Estimates, from a fitted model

# ML-estimated band gap [eV]; ML-estimated heat conductivity [W m⁻¹ K⁻¹]; ML-estimated static dielectric constant
Tl3SbS6: 1.75, 0.62, 30
Cu₃In₄O₁₂Yb: 1.61, 3.92, 25
AsPbBrO2: 2.97, 0.84, 27
Cd₀.₆₄Mg₀.₃₆Se: 2.58, 2.99, 8
Cd₄GdLa₃O₁₀: 3.50, 1.43, 22
BiNaP₂S₆: 2.00, 0.92, 18
La₄O₄S₃: 2.79, 3.25, 18
Li₂SnGeS₀.₀₆O₄.₉₄ (#129): 4.49, 3.72, 9
OBr: 3.40, 2.15, 4.8
N₆NbO₇YZr₆: 2.48, 2.61, 35
Ga₁.₉₅Gd₀.₀₅O₃: 5.07, 8.0, 12
Li₀.₉₅Na₀.₀₅GaO₂: 5.50, 10.2, 7.6
Ca3Ir2O7: 0.27, 4.76, 14
Ag₃BaSnTe₆Tm: 0.72, 0.358, 17
PdS₀.₁₂Se₁.₈₈: 0.63, 8.2, 18
AsGaS₄Zn: 2.54, 1.59, 10
Ag₃As₅Ba₂Na (#12): 0.55, 0.80, 21
Pbca Sr2Ga2Se0.04S4.96: 3.49, 1.19, 11
Nb1.8Ta0.2Se4O13: 3.52, 1.93, 23
MoS1.8O0.2: 1.78, 27.0, 12
Hg₆Cd₁.₅As₄Cl₆: 1.95, 0.54, 16
AuSi3As3: 1.07, 3.34, 17
CeBrN: 2.55, 4.21, 14
Ge₀.₄Te₀.₂Pb₀.₈Se₀.₆: 0.49, 0.482, 48
Ba₂As₀.₃Sb₁.₇Se₅: 1.23, 0.50, 30
Dy2Te2S: 1.21, 1.21, 18
Ca0.3Mg0.7Se: 3.97, 2.98, 13
O₉P₂Se₂: 4.88, 4.00, 8
Pb₀.₉Sr₀.₁S: 0.91, 0.95, 140
Cl₄Cs₂I₂Se: 2.03, 0.484, 7.8
Ba₅Nd₈O₂₁Zn₄: 4.52, 1.84, 23
Fe₂Ge₁.₈₄Mo₀.₁₆O₇: 2.61, 6.3, 13